triclinic Ca(H2AsO4)2·H2O in P-1 by ML-r²SCAN+rVV10 => hole effective mass mh* 14.1 mₑ
Ba2CoMoO6 in Fm-3m by ML-r²SCAN+U => hole effective mass mh* 4.6 mₑ
Co2(SO4)3 in P-1 by ML-r²SCAN => hole effective mass mh* 13.0 mₑ
monoclinic LiCa2VCrF12 in C2/c by ML-r²SCAN+U => hole effective mass mh* 25.2 mₑ
Mg3Zr2GeN6 in C2/m by ML-r²SCAN => hole effective mass mh* 0.93 mₑ
monoclinic FrMn4O8 in C2/m by ML-r²SCAN+U => hole effective mass mh* 2.57 mₑ
triclinic Sc2Ga6Cu3P3S9 in P-1 by ML-r²SCAN => hole effective mass mh* 1.16 mₑ
triclinic TlNbO(P2O7) in P-1 by ML-r²SCAN => hole effective mass mh* 4.8 mₑ
rhombohedral HfSn(BO3)2 in R-3 by ML-r²SCAN => hole effective mass mh* 2.01 mₑ
monoclinic BaSnS3 in C2/c by ML-r²SCAN+rVV10 => hole effective mass mh* 1.31 mₑ
triclinic V4OF11 in P1 by ML-r²SCAN+U => hole effective mass mh* 11.3 mₑ
trigonal Na2PtBr6 in P-31m by ML-r²SCAN+rVV10 => hole effective mass mh* 2.95 mₑ
monoclinic N19H13BrO2 in P2_1 by ML-r²SCAN+rVV10 => hole effective mass mh* 18.6 mₑ
rhombohedral RhTa2(PO4)3 in R-3c by ML-r²SCAN => hole effective mass mh* 4.1 mₑ
monoclinic Sr4Li6Pb3I4Cl18 in C2 by ML-r²SCAN => hole effective mass mh* 3.7 mₑ
rhombohedral MnCr2ZrSe6 in R3 by ML-r²SCAN => hole effective mass mh* 0.90 mₑ
monoclinic AcBi3S6 in P2_1/m by ML-r²SCAN+rVV10 => hole effective mass mh* 1.44 mₑ
Cs15I8Br4F3 in I4/mmm by ML-r²SCAN+rVV10 => hole effective mass mh* 4.5 mₑ
orthorhombic Li2AcTcN4 in Pmn2_1 by ML-r²SCAN => hole effective mass mh* 2.31 mₑ
triclinic C13H13N4O7P in P-1 by ML-r²SCAN+rVV10 => hole effective mass mh* 10.1 mₑ
rhombohedral Si2C2O in R-3m by ML-r²SCAN => hole effective mass mh* 0.77 mₑ
orthorhombic Ca2NdNbO6 in P2_12_12_1 by ML-r²SCAN => hole effective mass mh* 8.5 mₑ
tetragonal Si2Ge4H7 in P-42_1m by ML-r²SCAN+rVV10 => hole effective mass mh* 0.98 mₑ
monoclinic BaS2P in C2/m by ML-r²SCAN+rVV10 => hole effective mass mh* 1.31 mₑ
triclinic C15H16Cl2N2Pd in P-1 by ML-r²SCAN+rVV10 => hole effective mass mh* 14.8 mₑ
monoclinic SrZnAs4O12 in P2_1/c by ML-r²SCAN => hole effective mass mh* 11.5 mₑ
monoclinic Cu(CO)(HIrO4) in P2_1/c by ML-r²SCAN+rVV10 => hole effective mass mh* 3.5 mₑ
monoclinic Ge4SnSe6 in Cc by ML-r²SCAN+rVV10 => hole effective mass mh* 1.03 mₑ
tetragonal TiP2O7 in P4_2nm by ML-r²SCAN => hole effective mass mh* 3.07 mₑ
cubic Rb2KScBr6 in Fm-3m by ML-r²SCAN+rVV10 => hole effective mass mh* 2.17 mₑ
rhombohedral ordered Cs0.5Na0.5PbCl3 in R3 by ML-r²SCAN+rVV10 => hole effective mass mh* 0.54 mₑ
FeTeO2Cl in P21/m by ML-r²SCAN+U => hole effective mass mh* 3.05 mₑ